The neutral N vacancy (V_N) in Ta2Ti8Pt2N5 (No. 6) (N-rich) was studied in ML-DFT (r2SCAN), where its ΔEf equals 3.8 eV.
Within ML-DFT (r2SCAN), a neutral P vacancy in ZnSiP2 (I-42d) (P-rich) is found to have a ΔEf of 3.4 eV.
Within ML-DFT (r2SCAN), the neutral C vacancy (V_C) in Hf35Mn7C15 (No. 88) (C-rich) is found to have a ΔEf of 2.3 eV.
Within ML-DFT (r2SCAN), the neutral O vacancy (V_O) in InAsO3 (No. 62) (O-rich) is found to have a ΔEf of 3.8 eV.
The neutral O vacancy (V_O) in Tm2SnO5 (No. 15) (O-rich) was studied in ML-DFT (r2SCAN), where its ΔEf equals 4.5 eV.
The neutral Y vacancy (V_Y) in Y6CoPt2 (No. 14) (Y-rich) was studied in ML-DFT (r2SCAN), where its ΔEf equals 2.0 eV.
The neutral Cd vacancy (V_Cd) in ordered Cd0.75Zn0.25Te (No. 215) (Cd-rich) was studied in ML-r2SCAN+rVV10, where its ΔEf equals 2.7 eV.
The neutral S vacancy (V_S) in Ac2Tl3PtAuS6 (No. 14) (S-rich) was studied in ML-DFT (r2SCAN), where its ΔEf equals 1.9 eV.
The neutral S vacancy (V_S) in cadmium sulfide (CdS) (No. 216) (S-rich) was studied in ML-hybrid DFT (HSE06), where its ΔEf equals 3.0 eV.
The neutral N vacancy (V_N) in Eu4In2N (No. 141) (N-rich) was studied in ML-DFT (r2SCAN), where its ΔEf equals 2.5 eV.
The neutral Mg vacancy (V_Mg) in MgAuZn2 (No. 139) (Mg-rich) was studied in ML-hybrid DFT (HSE06), where its ΔEf equals 0.4 eV.
A neutral O vacancy in PdHfO4 (P2/c) (O-rich) was studied in ML-DFT (r2SCAN), where its ΔEf equals 2.3 eV.
The neutral Bi vacancy (V_Bi) in BaAu3Bi3 (No. 176) (Bi-rich) was studied in ML-DFT (r2SCAN), where its ΔEf equals 0.9 eV.
Within ML-DFT (r2SCAN), the neutral O vacancy (V_O) in YBiW2O9 (No. 55) (O-rich) is found to have a ΔEf of 4.4 eV.
The neutral Pt vacancy (V_Pt) in PtZrO4 (No. 4) (Pt-rich) was studied in ML-DFT (r2SCAN), where its ΔEf equals 5.3 eV.
Within ML-r2SCAN+rVV10, a neutral S vacancy in CoInTiS3 (P21/m) (S-rich) is found to have a ΔEf of 2.8 eV.
Within ML-DFT (r2SCAN), a neutral Cu vacancy in Ba2PdCu (Amm2) (Cu-rich) is found to have a ΔEf of 0.1 eV.
The neutral Co vacancy (V_Co) in Co2Rh3 (No. 12) (Co-rich) was studied in ML-DFT (r2SCAN), where its ΔEf equals 1.6 eV.
The neutral Ag vacancy (V_Ag) in RbAg3Se2 (No. 12) (Ag-rich) was studied in ML-DFT (r2SCAN), where its ΔEf equals 0.4 eV.
Within ML-DFT (r2SCAN), the neutral O vacancy (V_O) in CaHf2Ti2O8 (No. 2) (O-rich) is found to have a ΔEf of 6.4 eV.
Within ML-DFT (r2SCAN), the neutral C vacancy (V_C) in Ti2InC MAX phase (C-rich) is found to have a ΔEf of 3.8 eV.
Within ML-r2SCAN+U, the neutral S vacancy (V_S) in Ba2La6S13 (No. 12) (S-rich) is found to have a ΔEf of 0.5 eV.
Within ML-DFT (r2SCAN), the neutral O vacancy (V_O) in scandium sulfate (Sc2(SO4)3) (No. 167) (O-rich) is found to have a ΔEf of 3.2 eV.
The neutral Zn vacancy (V_Zn) in ordered Zn0.8Mg0.2Pd (No. 123) (Zn-rich) was studied in ML-DFT (r2SCAN), where its ΔEf equals 1.5 eV.
Within ML-DFT (r2SCAN), the neutral Te vacancy (V_Te) in BaCdThTe4 (No. 40) (Te-rich) is found to have a ΔEf of 2.3 eV.
The neutral B vacancy (V_B) in B2TiO5 (No. 62) (B-rich) was studied in ML-DFT (r2SCAN), where its ΔEf equals 9.3 eV.
A neutral Ca vacancy in CaLuAgTe3 (P21/m) (Ca-rich) was studied in ML-r2SCAN+rVV10, where its ΔEf equals 4.4 eV.
Within ML-r2SCAN+rVV10, the neutral Te vacancy (V_Te) in ordered RbTe0.5Se1.5 (No. 198) (Te-rich) is found to have a ΔEf of 1.3 eV.
The neutral O vacancy (V_O) in Sr3La2O6 (No. 164) (O-rich) was studied in ML-DFT (r2SCAN), where its ΔEf equals 6.6 eV.
Within ML-DFT (r2SCAN), a neutral C vacancy in Nb4C5 (P4/mmm) (C-rich) is found to have a ΔEf of -0.6 eV.
Within ML-r2SCAN+rVV10, a neutral Ba vacancy in BaPd2BiSb (P21/m) (Ba-rich) is found to have a ΔEf of 4.3 eV.
Within ML-DFT (r2SCAN), the neutral Ag vacancy (V_Ag) in Ag2HgSiSe3Te (No. 8) (Ag-rich) is found to have a ΔEf of 0.2 eV.